{"compound": "amorphous Al64Y26Se10 oxide", "method": "an ML model of a learned potential", "density [g/cm3]": 3.75}